A fitted model's guesses

Zr3Cr4Si5Mo4 in No. 221 | ML-DFT (r2SCAN) | Poisson's ratio 0.236
Y5Fe4 in No. 8 | ML-DFT (r2SCAN) | Poisson's ratio 0.315
Sr5TaN5 in No. 57 | ML-DFT (r2SCAN) | Poisson's ratio 0.291
Sr2Ca2Ge in No. 139 | ML-DFT (r2SCAN) | Poisson's ratio 0.223
Ca3Mg2Ga in No. 65 | ML-DFT (r2SCAN) | Poisson's ratio 0.240
MoPt2Ir in P4/mmm | ML-DFT (r2SCAN) | Poisson's ratio 0.311
Hf2UN in No. 6 | ML-DFT (r2SCAN) | Poisson's ratio 0.265
IrPd2La3 in No. 123 | ML-DFT (r2SCAN) | Poisson's ratio 0.404